All values below are estimates from a machine-learned model of what the named method would give, not calculations or measurements. Some random noise has been added.

For a defect pair of a substitutional As impurity and interstitial Li in Si-I, surrogate HSE06 gives the binding energy for neutral defects (isolated defects minus complex) as about 0.6 eV.
Checked the surrogate HSE06 incremental interstitial binding energy for Mn at an interstitial site bound to a complex of one vacancy and one Te on adjoining lattice sites in diamond-cubic Ge (Fd-3m) (remark: all defects neutral) and got 3.5 eV.
Our surrogate HSE06 estimate of the capture energy (drop in energy on adding one neutral interstitial to the neutral cluster) for an interstitial Co atom added to a vacant site bordered by two Bi in substitutional positions in Si-I is 2.3 eV.
For the binding energy (positive if they attract) (between neutral defects) of Ca$_\text{Ge}$–Na$_\text{i}$ in diamond-cubic germanium (Fd$\bar{3}$m), surrogate HSE06 yields 1.9 eV.
Turning to the complex formed when the B_i defect joins the vacancy-dopant cluster N2V in diamond-cubic Ge, the surrogate HSE06 trapping energy (energy released when the neutral cluster binds one more neutral interstitial) amounts to 3.9 eV.
